Machine-learning estimates, not calculations

| Formula | Symmetry | System | Method | Remark | Result |
|---|---|---|---|---|---|
| m-HfO2 | - | complex of a Sn_Hf substitution and a K atom at an interstitial site | surrogate HSE06 | - | binding energy (positive if they attract) (Sn_Hf(0) + K_i(+1) → Sn_Hf–K_i(+1)) 0.22 eV |
| β-SiC | - | Sn_C substitutional defect directly beside a single Si vacancy | surrogate HSE06 | shallow levels aren't counted | thermodynamic 0/-1 level above the valence band 1.6 eV |
| theta-Al2O3 | C2/m | first-neighbour pair formed by one C atom in place of a host O atom and a single Te atom replacing O | ML-estimated HSE06 | - | binding energy (positive if they attract) (C_O(+2) + Te_O(0) → C_O–Te_O(+2)) 2.2 eV |